crystal  space group  system  theory  remark  result
Ta3Eu2  #97  -  ML-r²SCAN  -  predicted band-gap energy (incl. SOC) 0.00 eV
Mn2Ti3Si4  #14  -  ML-r²SCAN  -  ρ × λ (best axis) 26.8 ×10⁻¹⁶ Ω m²
Ca3Ce3Sn3N10  #129  -  ML-HSE  -  mean atomic volume 14.7 A^3/atom
La2MgCu3Bi4  #115  -  ML-r²SCAN  -  imaginary part of the dielectric function at 633 nm 22.6
Fr4HfTiI12O36  #26  at 300 K  ML-r²SCAN  -  frequency at 90% cumulative lattice thermal conductivity 203 1/cm
Pd15S32  #12  -  ML-r²SCAN  -  total magnetic moment per atom 0.000 Bohr magnetons per atom
InBi(001) (P4/nmm)/ZnSb2O6(100) (P42/mnm)  -  -  ML-r²SCAN+rVV10  -  shortest film–substrate distance 2.22 Å
Ag3Sc3HfS8  #166  -  ML-r²SCAN shifted to the HSE06 gap  -  c-axis refractive index at 589 nm 2.82
K6Sn2PoSb3Cl3  #14  -  ML-r²SCAN+rVV10 shifted to the HSE06 gap  -  coefficient of direct absorption for 589 nm light 14.3 per μm
BaBePH  #156  -  ML-r²SCAN + SOC  -  hole-band spin splitting 0.20 meV
Ag2Ba5Al5  #12  -  ML-r²SCAN  -  L* value 75.5
Sc2BaZrC  #123  -  ML-r²SCAN  -  imaginary part of the dielectric function at 633 nm 13.9
Ba2HfS4(001) (I4/mmm)/InPO4(001) (Cmcm)  -  -  ML-r²SCAN+rVV10  -  dipole potential step across the interface -1.50 eV
LiAl3As2Se2  #15  -  ML-r²SCAN  -  Debye temperature from the first moment of the phonon density of states 440 K
Tl2TeSI2  #85  -  ML-r²SCAN shifted to the HSE06 gap + SOC  -  limiting efficiency of a 0.5-micrometre-thick solar cell based on the direct absorption spectrum 23.6 %
ScFe2Si2O7F3  P4/mmm  -  ML-r²SCAN  -  predicted volume deformation potential of the minimum direct band gap -1.50 eV
NaSrPd2As2  #164  -  ML-r²SCAN  -  E 76 GPa
AlTeO4  #14  -  ML-r²SCAN+U and HSE06  -  ωLO,max 844 1/cm
Al2V12ZnGe3Ir  P2/m  -  ML-r²SCAN  -  energy of the lowest plasmon mode 19.9 eV
VFeBi  #62  -  ML-r²SCAN  -  C11 105 GPa
HgZnS2  #31  Sn replacing Zn (Sn_Zn), in the growth that favours it most  ML-r²SCAN with HSE06 band edges  further charges may be stable  defect formation energy of the +1 charge state for EF at the valence band edge 0.09 eV
Al4Zn3  #139  -  ML-r²SCAN  -  interband part of Im ε(ω) at a photon energy of 3 eV 8.6
Cs2Rb2BiSbCl12  I41/amd  -  ML-r²SCAN+rVV10  -  C44 8.0 GPa
Sc4Rh2In5  #10  -  ML-r²SCAN  -  daylight transmittance of a 10 nm film 29.1 %